According to ML-r2SCAN with HSE06 band edges, the 3C-SiC(001)–HfGe interface (remark: this method failed a lab check) has an n-type Schottky barrier of 0.35 eV.
According to ML-r2SCAN with HSE06 band edges, ScB12 on AlGaN2(000-1) (remark: this method failed a lab check) has an n-type Schottky barrier of 0.85 eV.
According to ML-r2SCAN with HSE06 band edges, the β-Ga2O3(100)–VCoSi interface (remark: this method failed a lab check) has an n-type Schottky barrier of 0.29 eV.
At the ML-r2SCAN with HSE06 band edges level, the Ga2AsP(110)–ZrGe interface (remark: this method failed a lab check) shows an n-type Schottky barrier of 0.95 eV.
At the ML-r2SCAN with HSE06 band edges level, the AlGaSb2(001)–V3Pt interface (remark: this method failed a lab check) shows an n-type Schottky barrier of 0.59 eV.
At the ML-r2SCAN with HSE06 band edges level, the Ge(001)–FePt interface (remark: this method failed a lab check) shows an n-type Schottky barrier of 0.62 eV.
According to ML-r2SCAN with HSE06 band edges, the α-Ga2O3(0001)–TaPt2 interface (remark: this method failed a lab check) has an n-type Schottky barrier of 0.67 eV.
At the ML-r2SCAN with HSE06 band edges level, the GaN(0001)–ZrBi interface (remark: this method failed a lab check) shows an n-type Schottky barrier of 0.55 eV.